Estimates for ideal, clean interfaces

YZn(111) on a Pd13Te3(111) substrate / ML-r²SCAN+rVV10 / work of interfacial separation: 4.24 J/m^2
monoclinic ZrO2(11-1) on an AgInO2(01-12) substrate / ML-r²SCAN+rVV10 / work of interfacial separation: 1.46 J/m^2
Zn(0001) on a CoSi2(110) substrate / ML-r²SCAN+rVV10 / work of interfacial separation: 2.13 J/m^2
NiAl(110) on a CuPN2(110) substrate / ML-r²SCAN+rVV10 (remark: this method failed a lab check: work of separation) / work of interfacial separation: 2.66 J/m^2